Machine-learning estimates for materials that may not exist (not first-principles results)

When KScMo2O8 [Amm2] is calculated with ML-r²SCAN, the predicted band gap volume deformation potential is 0.22 eV.
We ran ML-r²SCAN on Ge3LiN4 [Aea2, No. 41] and found that its predicted band gap volume deformation potential is -5.29 eV.
When CuScSe3Sn [Cmcm, No. 63] is calculated with ML-r²SCAN, the predicted band gap volume deformation potential is 0.95 eV.
We ran ML-r²SCAN on RhSSb [P213, No. 198] and found that its predicted band gap volume deformation potential is -0.67 eV.
We ran ML-r2SCAN+rVV10 on Ca5SnTe6 [C2/m] and found that its predicted band gap volume deformation potential is 3.64 eV.
When ZrAlInNi4O9 [P-1] is calculated with ML-r2SCAN+U, the predicted band gap volume deformation potential is -3.26 eV.
When CdMg4Te5 [R3m, No. 160] is calculated with ML-r²SCAN, the predicted band gap volume deformation potential is -3.68 eV.
We ran ML-r2SCAN+U on CLa16O72Si23 [Cm, No. 8] and found that its predicted band gap volume deformation potential is -3.02 eV.
When Ag2BaBr4 [I-42d, No. 122] is calculated with ML-r2SCAN+rVV10, the predicted band gap volume deformation potential is -0.09 eV.
We ran ML-r²SCAN on C3Ca3Se [P-6m2, No. 187] and found that its predicted band gap volume deformation potential is 0.35 eV.
When BiNa3S6Sb2 [Pbca, No. 61] is calculated with ML-r²SCAN, the predicted band gap volume deformation potential is 1.79 eV.
We ran ML-r²SCAN on Ag3As4Ga3O16 [P21/c, No. 14] and found that its predicted band gap volume deformation potential is -0.86 eV.
When Al4GeO7 [Pmn21, No. 31] is calculated with ML-r²SCAN, the predicted band gap volume deformation potential is -1.23 eV.
When O8S2Si [P-3m1, No. 164] is calculated with ML-r²SCAN, the predicted band gap volume deformation potential is -2.71 eV.
When NaZnP [P63mc] is calculated with ML-r2SCAN+rVV10, the predicted band gap volume deformation potential is -3.87 eV.
We ran ML-r²SCAN on Nb6O25Pd2Ti3Y2 [P1, No. 1] and found that its predicted band gap volume deformation potential is 0.84 eV.
We ran ML-r²SCAN on BLi2O7PrW [P-1, No. 2] (remark: 4f levels left out) and found that its predicted band gap volume deformation potential is -0.06 eV.
When La3O3P [R-3, No. 148] is calculated with ML-r²SCAN, the predicted band gap volume deformation potential is 0.10 eV.
We ran ML-r2SCAN+rVV10 on Ac4S5Se [Immm, No. 71] and found that its predicted band gap volume deformation potential is 2.36 eV.
When NH4Zn2(BS3)F2 [R3] is calculated with ML-r2SCAN+rVV10, the predicted band gap volume deformation potential is -2.09 eV.
When O5Y2Zr [Cmcm, No. 63] is calculated with ML-r²SCAN, the predicted band gap volume deformation potential is -2.10 eV.
When B3ClMg5O9 [C2221, No. 20] is calculated with ML-r²SCAN, the predicted band gap volume deformation potential is -7.15 eV.
We ran ML-r²SCAN on AlNa2O4Rh [C2/m, No. 12] and found that its predicted band gap volume deformation potential is -2.15 eV.
When As4O20Sc6Zn [P1, No. 1] is calculated with ML-r²SCAN, the predicted band gap volume deformation potential is -2.84 eV.